## Bi2Te2Se in Ibam
ML-HSE06 hybrid DFT results
predicted minimum direct band gap: 0.85 eV

## Na2HgTe2Cl3 in C2/c
ML-HSE06 hybrid DFT results
predicted minimum direct band gap: 1.47 eV